## Bi7Ni5ZrB15O40 [P1, no. 1]
ML-DFT-HSE06 results
predicted band gap: 4.3 eV

## amorphous SiO2/HfO2 with an oxide layer of 75% Sr and 25% Ge
ML-DFT-r2SCAN results
remark: a learned potential made the glass; this method failed a lab check; the HfO2 is largely crystalline
threshold voltage shift: -0.92 V

## Sr4CaPd3F18 [P-62m, no. 189]
ML-DFT-HSE06 results
predicted band gap: 2.9 eV

## β-Al0.5In0.25Ga1.25O3/β-In0.5Al1.5O3 heterojunction on β-Ga2O3(001)
an ML model of a dielectric-dependent hybrid + spin-orbit coupling results
remark: this method failed a lab check
CBM of β-Al1.5In0.5O3 relative to β-Al0.5In0.25Ga1.25O3: 0.6 eV